Machine-learning estimates, not calculations

A single Y atom replacing Ga in the first coordination shell of a vacancy on the Sb sublattice in zinc-blende GaSb (F-43m) was studied in ML-predicted HSE06, where its binding energy at E_F = mid-gap equals 0.78 eV.
Within ML-estimated HSE06, a complex of the Y-on-Al substitution and the Mg_Al substitutional defect at nearest-neighbour separation in rhombohedral LaAlO3 is found to have a binding energy at E_F = mid-gap of 0.04 eV.
A Ti_Hf substitution next to an extra, interstitial H atom in monoclinic HfO2 (P21/c) was studied in ML-predicted HSE06, where its binding energy (positive if they attract) (Ti_Hf(-1) + H_i(+1) → Ti_Hf–H_i(0)) equals 0.57 eV.
Within ML-HSE06, Mg at a B site paired with a Cl atom at an interstitial site in h-BN (P63/mmc) is found to have a binding energy for E_F pinned at mid-gap of 2.53 eV.
The O_Si-H_i complex in Si-I was studied in ML-estimated HSE06, where its neutral-state association energy equals 2.25 eV.
Mg on Ga's site next to Y on Ga's site in beta-Ga2O3 was studied in ML-estimated HSE06, where its binding energy, neutral complex from neutral partners equals 0.1 eV.
The Li_i defect next to an interstitial Be atom in α-quartz SiO2 (P3221) was studied in ML-predicted HSE06, where its binding energy (positive if they attract) (Fermi level at the valence band's top) equals -1.65 eV.
The nearest-neighbour configuration of substitutional Hf on the Si site and Zr occupying one Si site in β-Si3N4 was studied in ML-predicted HSE06, where its binding energy for Hf_Si(0) + Zr_Si(0) → Hf_Si–Zr_Si(0) equals 0.03 eV.
Within ML-predicted HSE06, a single S atom replacing N with the K_i defect as its nearest neighbour in wurtzite GaN is found to have a complex binding energy with E_F at mid-gap of -0.45 eV.
Within surrogate HSE06, a single Cl atom replacing F adjacent to As occupying one Ca site in fluorite CaF2 is found to have a fixed-charge binding energy (q = -3) of 1.35 eV.
Within ML-estimated HSE06, the Ge_Si-Zr_Si pair in 4H-SiC (P63mc) is found to have a binding energy with pair and constituents neutral of -0.04 eV.
As on O's site next to a vacancy of O in wurtzite ZnO (P63mc) was studied in estimated HSE06, where its binding energy of the neutral pair equals 0.83 eV.
An extra, interstitial Co atom beside a B atom occupying a Ge site in germanium was studied in ML-estimated HSE06, where its binding energy with the Fermi level at the valence band's top equals 0.39 eV.
The Na interstitial with the Y_Zr substitutional defect as its nearest neighbour in m-ZrO2 was studied in ML-predicted HSE06, where its E_B (neutral) equals 4.93 eV.
Te on the O sublattice and Fe occupying one Al site side by side in alpha-Al2O3 was studied in ML-estimated HSE06, where its pair binding energy at total charge +3 equals 1.06 eV.
Within surrogate HSE06, a nearest-neighbor pair of a W_i interstitial and a Ni atom at an interstitial site in 2H-WS2 (P63/mmc) is found to have a binding energy in the neutral charge state of 0.51 eV.